Learned estimates of DFT results for materials that may not exist (not simulated directly)

When the Al$_{0.875}$Ga$_{0.125}$As$_{0.5}$P$_{0.5}$/ZnS$_{0.25}$Se$_{0.75}$ heterojunction (substrate: GaAs(110)) is calculated with ML-HSE06 with spin–orbit coupling (remark: this method failed a lab check), the ΔE$_{v}$ (Al$_{0.875}$Ga$_{0.125}$As$_{0.5}$P$_{0.5}$ relative to ZnS$_{0.25}$Se$_{0.75}$) is 0.51 eV.
When InAs/InAs0.125P0.5Sb0.375 on In0.81Al0.19As(001) is calculated with ML-HSE06 with spin–orbit coupling (remark: this method failed a lab check), the ΔE$_{v}$ (InAs relative to InAs$_{0.125}$P$_{0.5}$Sb$_{0.375}$) is -0.26 eV.
We ran ML-HSE06 with spin–orbit coupling on In0.25Ga0.75As/In0.5Al0.5P on Ge0.90625Sn0.09375(001) (remark: this method failed a lab check) and found that its ΔE$_{v}$ (In$_{0.25}$Ga$_{0.75}$As relative to In$_{0.5}$Al$_{0.5}$P) is 0.69 eV.
When the InAs$_{0.375}$P$_{0.625}$/Zn$_{0.3125}$Cd$_{0.1875}$Mg$_{0.5}$S$_{0.4375}$Se$_{0.5625}$ heterojunction (substrate: InP(001)) is calculated with ML-HSE06 with spin–orbit coupling (remark: this method failed a lab check), the ΔE$_{v}$ (InAs$_{0.375}$P$_{0.625}$ relative to Zn$_{0.3125}$Cd$_{0.1875}$Mg$_{0.5}$S$_{0.4375}$Se$_{0.5625}$) is 1.20 eV.
We ran ML-HSE06 with spin–orbit coupling on the InAs/Al$_{0.625}$Ga$_{0.375}$As$_{0.375}$Sb$_{0.625}$ heterojunction (substrate: AlAs$_{0.25}$Sb$_{0.75}$(001)) (remark: this method failed a lab check) and found that its ΔE$_{v}$ (InAs relative to Al$_{0.625}$Ga$_{0.375}$As$_{0.375}$Sb$_{0.625}$) is -0.18 eV.
When the In$_{0.5}$Ga$_{0.5}$As$_{0.0625}$Sb$_{0.9375}$/Al$_{0.5}$Ga$_{0.5}$As$_{0.1875}$Sb$_{0.8125}$ heterojunction (substrate: AlSb(001)) is calculated with ML-HSE06 with spin–orbit coupling (remark: this method failed a lab check), the ΔE$_{v}$ (In$_{0.5}$Ga$_{0.5}$As$_{0.0625}$Sb$_{0.9375}$ relative to Al$_{0.5}$Ga$_{0.5}$As$_{0.1875}$Sb$_{0.8125}$) is 0.31 eV.
When InAs/GaAs on GaAs(001) is calculated with ML-HSE06 with spin–orbit coupling (remark: this method failed a lab check), the ΔE$_{v}$ (InAs relative to GaAs) is 0.36 eV.
We ran ML-HSE06 with spin–orbit coupling on the GaAs$_{0.125}$Sb$_{0.875}$/In$_{0.9375}$Ga$_{0.0625}$P$_{0.3125}$Sb$_{0.6875}$ heterojunction (substrate: GaSb(001)) (remark: this method failed a lab check) and found that its ΔE$_{v}$ (GaAs$_{0.125}$Sb$_{0.875}$ relative to In$_{0.9375}$Ga$_{0.0625}$P$_{0.3125}$Sb$_{0.6875}$) is 0.00 eV.
We ran ML-HSE06 with spin–orbit coupling on the Zn$_{0.4375}$Cd$_{0.5625}$S/Al$_{0.25}$Ga$_{0.75}$P heterojunction (substrate: GaAs(110)) (remark: this method failed a lab check) and found that its ΔE$_{v}$ (Zn$_{0.4375}$Cd$_{0.5625}$S relative to Al$_{0.25}$Ga$_{0.75}$P) is -1.07 eV.
We ran ML-HSE06 with spin–orbit coupling on the In$_{0.75}$Al$_{0.25}$As/Al$_{0.8125}$Ga$_{0.1875}$As$_{0.875}$P$_{0.125}$ heterojunction (substrate: In$_{0.625}$Ga$_{0.375}$P(110)) (remark: this method failed a lab check) and found that its ΔE$_{v}$ (In$_{0.75}$Al$_{0.25}$As relative to Al$_{0.8125}$Ga$_{0.1875}$As$_{0.875}$P$_{0.125}$) is 0.59 eV.
We ran ML-HSE06 with spin–orbit coupling on the GaAs$_{0.5625}$Sb$_{0.4375}$/InAs$_{0.125}$P$_{0.875}$ heterojunction (substrate: InP(001)) (remark: this method failed a lab check) and found that its ΔE$_{v}$ (GaAs$_{0.5625}$Sb$_{0.4375}$ relative to InAs$_{0.125}$P$_{0.875}$) is 0.70 eV.
When the CdTe/Mg$_{0.625}$Cd$_{0.375}$Se$_{0.25}$Te$_{0.75}$ heterojunction (substrate: CdTe(001)) is calculated with ML-HSE06 with spin–orbit coupling (remark: this method failed a lab check), the ΔE$_{v}$ (CdTe relative to Mg$_{0.625}$Cd$_{0.375}$Se$_{0.25}$Te$_{0.75}$) is 0.42 eV.
When the Cd$_{0.9375}$Mg$_{0.0625}$Se/In$_{0.375}$Ga$_{0.625}$As heterojunction (substrate: In$_{0.5625}$Ga$_{0.4375}$As(110)) is calculated with ML-HSE06 with spin–orbit coupling (remark: this method failed a lab check), the ΔE$_{v}$ (Cd$_{0.9375}$Mg$_{0.0625}$Se relative to In$_{0.375}$Ga$_{0.625}$As) is -0.79 eV.
We ran ML-HSE06 with spin–orbit coupling on the AlN/Mg$_{0.0625}$Zn$_{0.9375}$O heterojunction (substrate: Al$_{0.1875}$Ga$_{0.8125}$N(0001)) (remark: this method failed a lab check) and found that its ΔE$_{v}$ (AlN relative to Mg$_{0.0625}$Zn$_{0.9375}$O) is -0.61 eV.
We ran ML-HSE06 with spin–orbit coupling on Al0.5Ga0.5As0.875Sb0.125/Al0.75Ga0.25P on Al0.1875Ga0.8125P(001) (remark: this method failed a lab check) and found that its ΔE$_{v}$ (Al$_{0.5}$Ga$_{0.5}$As$_{0.875}$Sb$_{0.125}$ relative to Al$_{0.75}$Ga$_{0.25}$P) is 1.16 eV.
We ran ML-HSE06 with spin–orbit coupling on the AlAs$_{0.8125}$P$_{0.1875}$/In$_{0.0625}$Al$_{0.9375}$As$_{0.625}$P$_{0.375}$ heterojunction (substrate: AlAs(110)) (remark: this method failed a lab check) and found that its ΔE$_{v}$ (AlAs$_{0.8125}$P$_{0.1875}$ relative to In$_{0.0625}$Al$_{0.9375}$As$_{0.625}$P$_{0.375}$) is 0.02 eV.
We ran ML-HSE06 with spin–orbit coupling on In0.1875Ga0.8125As0.6875Sb0.3125/In0.5Ga0.5As on In0.5625Al0.4375As(110) (remark: this method failed a lab check) and found that its ΔE$_{v}$ (In$_{0.1875}$Ga$_{0.8125}$As$_{0.6875}$Sb$_{0.3125}$ relative to In$_{0.5}$Ga$_{0.5}$As) is 0.30 eV.
When In0.5Ga0.5As/In0.625Al0.375P on InAs(110) is calculated with ML-HSE06 with spin–orbit coupling (remark: this method failed a lab check), the ΔE$_{v}$ (In$_{0.5}$Ga$_{0.5}$As relative to In$_{0.625}$Al$_{0.375}$P) is 0.42 eV.
When the CdSe$_{0.9375}$Te$_{0.0625}$/In$_{0.25}$Al$_{0.125}$Ga$_{0.625}$As$_{0.1875}$Sb$_{0.8125}$ heterojunction (substrate: GaSb(001)) is calculated with ML-HSE06 with spin–orbit coupling (remark: this method failed a lab check), the ΔE$_{v}$ (CdSe$_{0.9375}$Te$_{0.0625}$ relative to In$_{0.25}$Al$_{0.125}$Ga$_{0.625}$As$_{0.1875}$Sb$_{0.8125}$) is -1.22 eV.
We ran ML-HSE06 with spin–orbit coupling on In0.6875Ga0.3125As0.5P0.5/GaP on InAs0.8125Sb0.1875(110) (remark: this method failed a lab check) and found that its ΔE$_{v}$ (In$_{0.6875}$Ga$_{0.3125}$As$_{0.5}$P$_{0.5}$ relative to GaP) is -0.12 eV.
When the In$_{0.1875}$Ga$_{0.8125}$As$_{0.75}$P$_{0.25}$/In$_{0.75}$Ga$_{0.25}$As$_{0.1875}$P$_{0.8125}$ heterojunction (substrate: GaAs(001)) is calculated with ML-HSE06 with spin–orbit coupling (remark: this method failed a lab check), the ΔE$_{v}$ (In$_{0.1875}$Ga$_{0.8125}$As$_{0.75}$P$_{0.25}$ relative to In$_{0.75}$Ga$_{0.25}$As$_{0.1875}$P$_{0.8125}$) is 0.17 eV.
We ran ML-HSE06 with spin–orbit coupling on the InAs$_{0.1875}$P$_{0.8125}$/AlAs$_{0.875}$P$_{0.125}$ heterojunction (substrate: In$_{0.5}$Al$_{0.5}$As(001)) (remark: this method failed a lab check) and found that its ΔE$_{v}$ (InAs$_{0.1875}$P$_{0.8125}$ relative to AlAs$_{0.875}$P$_{0.125}$) is 0.09 eV.
When the Zn$_{0.5625}$Mg$_{0.4375}$S$_{0.8125}$Te$_{0.1875}$/In$_{0.3125}$Ga$_{0.6875}$As heterojunction (substrate: Ge(110)) is calculated with ML-HSE06 with spin–orbit coupling (remark: this method failed a lab check), the ΔE$_{v}$ (Zn$_{0.5625}$Mg$_{0.4375}$S$_{0.8125}$Te$_{0.1875}$ relative to In$_{0.3125}$Ga$_{0.6875}$As) is -1.35 eV.
When InAs0.8125P0.1875/InAs on InP(001) is calculated with ML-HSE06 with spin–orbit coupling (remark: this method failed a lab check), the ΔE$_{v}$ (InAs$_{0.8125}$P$_{0.1875}$ relative to InAs) is -0.09 eV.
We ran ML-HSE06 with spin–orbit coupling on the In$_{0.0625}$Ga$_{0.9375}$N/In$_{0.25}$Ga$_{0.75}$N heterojunction (substrate: In$_{0.375}$Al$_{0.5}$Ga$_{0.125}$N(10$\bar{1}$0)) (remark: this method failed a lab check) and found that its ΔE$_{v}$ (In$_{0.0625}$Ga$_{0.9375}$N relative to In$_{0.25}$Ga$_{0.75}$N) is -0.07 eV.
When In0.5625Ga0.4375P/In0.25Al0.75As0.75P0.25 on AlAs(001) is calculated with ML-HSE06 with spin–orbit coupling (remark: this method failed a lab check), the ΔE$_{v}$ (In$_{0.5625}$Ga$_{0.4375}$P relative to In$_{0.25}$Al$_{0.75}$As$_{0.75}$P$_{0.25}$) is -0.01 eV.
We ran ML-HSE06 with spin–orbit coupling on the In$_{0.5625}$Al$_{0.4375}$As$_{0.875}$Sb$_{0.125}$/In$_{0.1875}$Ga$_{0.8125}$Sb heterojunction (substrate: GaSb(110)) (remark: this method failed a lab check) and found that its ΔE$_{v}$ (In$_{0.5625}$Al$_{0.4375}$As$_{0.875}$Sb$_{0.125}$ relative to In$_{0.1875}$Ga$_{0.8125}$Sb) is -0.70 eV.
When the AlSb/InAs$_{0.25}$P$_{0.75}$ heterojunction (substrate: In$_{0.25}$Al$_{0.75}$Sb(001)) is calculated with ML-HSE06 with spin–orbit coupling (remark: this method failed a lab check), the ΔE$_{v}$ (AlSb relative to InAs$_{0.25}$P$_{0.75}$) is 0.19 eV.
When the Zn$_{0.4375}$Cd$_{0.5625}$S$_{0.5625}$Te$_{0.4375}$/InP heterojunction (substrate: InP(110)) is calculated with ML-HSE06 with spin–orbit coupling (remark: this method failed a lab check), the ΔE$_{v}$ (Zn$_{0.4375}$Cd$_{0.5625}$S$_{0.5625}$Te$_{0.4375}$ relative to InP) is -0.03 eV.
When the Si$_{0.46875}$Ge$_{0.53125}$/Si$_{0.0625}$Ge$_{0.9375}$ heterojunction (substrate: Ge(110)) is calculated with ML-HSE06 with spin–orbit coupling (remark: this method failed a lab check), the ΔE$_{v}$ (Si$_{0.46875}$Ge$_{0.53125}$ relative to Si$_{0.0625}$Ge$_{0.9375}$) is -0.25 eV.
We ran ML-HSE06 with spin–orbit coupling on the GaN/In$_{0.0625}$Al$_{0.3125}$Ga$_{0.625}$N heterojunction (substrate: GaN(10$\bar{1}$0)) (remark: this method failed a lab check) and found that its ΔE$_{v}$ (GaN relative to In$_{0.0625}$Al$_{0.3125}$Ga$_{0.625}$N) is 0.14 eV.
We ran ML-HSE06 with spin–orbit coupling on the Mg$_{0.375}$Cd$_{0.125}$Zn$_{0.5}$O/Mg$_{0.375}$Zn$_{0.625}$O heterojunction (substrate: ZnO(0001)) (remark: this method failed a lab check) and found that its ΔE$_{v}$ (Mg$_{0.375}$Cd$_{0.125}$Zn$_{0.5}$O relative to Mg$_{0.375}$Zn$_{0.625}$O) is 0.04 eV.